{"formula": "CaPdWO6", "sg": "P312", "xc": "ML-r2SCAN", "electronic permittivity by r2SCAN": 5.46}
{"formula": "amorphous Si19Ge5Ga76", "xc": "an ML model of a learned potential", "density [g/cm³]": 4.54}
{"formula": "film of I4/mmm Y2BiO2 (101) on Pnma CaTiO3 (100)", "xc": "ML-r²SCAN+rVV10 with HSE06 band edges", "remark": "this method failed a lab check", "electron barrier [eV]": 0.19}
{"formula": "Bi4Ni6O19", "sg": "I23", "xc": "ML-HSE06", "estimated band gap [eV]": 0.00}
{"formula": "a-As18Sb39Se43", "xc": "ML-r²SCAN+rVV10", "remark": "a learned potential made the glass", "Young's modulus [GPa]": 21.7}
{"formula": "Zr3Ge", "sg": "P4_2/n, #86", "case": "(211) facet", "xc": "ML-r2SCAN", "work function [eV]": 3.63}
{"formula": "Ho2Ta3Mn16Ge4N15", "sg": "P-4m2, #115", "case": "(001) facet", "xc": "ML-r2SCAN", "work function [eV]": 3.81}
{"formula": "Al19V7Ga19Fe14", "sg": "P-1, #2", "xc": "ML-r2SCAN", "bulk modulus [GPa]": 115}
{"formula": "Co2Be3Si", "sg": "P4mm, #99", "xc": "ML-r2SCAN", "formation energy [eV per atom]": -0.23}
{"formula": "HgGa2O4", "sg": "Fd-3m, #227", "xc": "ML-r²SCAN+rVV10", "estimated band gap [eV]": 1.13}
{"formula": "Sn3Mo27H18O2F8", "sg": "P-1, #2", "xc": "ML-r²SCAN+rVV10", "shear modulus [GPa]": 40.2}
{"formula": "Tm14MoO24", "sg": "P1, #1", "case": "carbon in an interstitial position (C_i)", "xc": "an ML model of the study of a defect (r²SCAN, against HSE06's band edges)", "remark": "further charges may be stable", "defect's formation energy in mid-gap, under the growth that favours it [eV]": 1.87}
{"formula": "I4/mmm Ca4Bi2O (001) grown on P4_2/mnm ZrO2 (100)", "xc": "ML-r²SCAN+rVV10", "remark": "this method failed a lab check", "work of separation [J/m²]": 0.80}
{"formula": "a-Ge8Sb9Se45Te38", "xc": "ML-r²SCAN+rVV10", "remark": "a learned potential made the glass", "density [g/cm³]": 5.08}
{"formula": "GdMnGa3Cu10Si2", "sg": "P4/mmm, #123", "xc": "ML-r2SCAN", "plasma frequency [eV]": 4.65}
{"formula": "CuCd2IrO6", "sg": "Pmm2, #25", "xc": "ML-r2SCAN", "estimated band gap [eV]": 0.04}